# Machine-learning estimates

1. film of trigonal BaMg2As2 (10-11) on α-CaF2 (110), fit 3: ML-r2SCAN+rVV10 with HSE06 band edges valence offset (film less substrate) 6.22 eV
2. film of orthorhombic perovskite YScO3 (001) on hexagonal TlInS2 (10-10), fit 2: ML-r2SCAN+rVV10 with HSE06 band edges valence offset (film less substrate) -1.86 eV
3. film of orthorhombic SrHfO3 (010) on trigonal SrSb2O6 (10-12): ML-r2SCAN+rVV10 with HSE06 band edges valence offset (film less substrate) 1.07 eV
4. Amm2 BaTiO3(100) on F-43m GaN(110): ML-r2SCAN+rVV10 with HSE06 band edges valence offset (film less substrate) -1.24 eV